Learned estimates of DFT results for real and hypothetical materials (not first-principles results).

RbP₇ (Pbcm) was studied in ML-HSE, where its high-frequency dielectric constant equals 5.85.
Within ML-r²SCAN, SiO₂/HfO₂ (amorphous, oxide dipole layer with C/W = 75/25) (remark: a learned potential made the glass; this method failed a lab check; the HfO2 is largely crystalline) is found to have a threshold-voltage change (ΔV_TH) of -0.447 V.
Sr₂Lu₂O₅ (Pnma) was studied in ML-r²SCAN, where its optical dielectric constant calculated with r2SCAN equals 3.58.
Within ML-HSE, Pd₈RhSe₁₅ (P1) is found to have a predicted band-gap energy of 0.00 eV.
Sr₂Ca₄SnPdO₁₀ (Immm) was studied in ML-r²SCAN, where its predicted band-gap energy equals 1.47 eV.
Within ML-r²SCAN with HSE06 band edges, platinum substituting for copper (Pt_Cu) in KBi₂CuS₄ (Cmc2₁) (at the defect's most favorable μ limit) (remark: further charges may be stable) is found to have an E_form (E_F at midgap) of 1.22 eV.
ZrAsO₄ (Cm) was studied in ML-r²SCAN, where its effective mass of electrons equals 1.53 m_e.
Ca₁₀ZrW₂N₁₂ (Cmc2₁) was studied in ML-r²SCAN, where its predicted band-gap energy equals 2.51 eV.
amorphous La60Ti33Y7 oxide was studied in ML-r²SCAN with HSE06's shift (remark: a learned potential made the glass; this method failed a lab check), where its predicted Tauc-plot optical bandgap equals 4.69 eV.
Indium substituting for cadmium (In_Cd) in Cs₂CdTe₂ (Ibam) was studied in an ML model of the study of a defect (r²SCAN+rVV10, against HSE06's band edges, with one trapped carrier's self-interaction removed) (remark: further charges may be stable), where its defect formation energy at mid-gap under the most favorable growth conditions equals 0.18 eV.
Selenium substituting for phosphorus (Se_P) in CdP₂ (I4₁22) was studied in ML-HSE (remark: further charges may be stable), where its E(1+/0) - E_VBM equals 1.40 eV.
Within ML-r²SCAN, Cs₁₀NbCu₇Cl₁₄F₁₄ (P2₁) is found to have a predicted band-gap energy of 0.48 eV.
In0.1875Ga0.8125As0.625Sb0.375/In0.3125Al0.6875As on GaAs0.3125Sb0.6875(110) was studied in ML-HSE06 + SOC (remark: this method failed a lab check), where its conduction-band edge of In₀.₃₁₂₅Al₀.₆₈₇₅As above that of In₀.₁₈₇₅Ga₀.₈₁₂₅As₀.₆₂₅Sb₀.₃₇₅ equals 0.40 eV.
Ag₂MgGeTe₄ (I-42m) was studied in ML-r²SCAN+rVV10, where its effective mass of electrons equals 0.161 m_e.
Within ML-r²SCAN, the CsIn₄SbTe₅(0 0 1) surface (Cm) is found to have an ionisation energy of 3.76 eV.
Within ML-r²SCAN+rVV10 with HSE06 band edges, a hexagonal Pm(0001)/thortveitite-type Lu₂Si₂O₇(110) stack (remark: this method failed a lab check; 4f levels left out) is found to have a Schottky barrier height for electrons of 1.26 eV.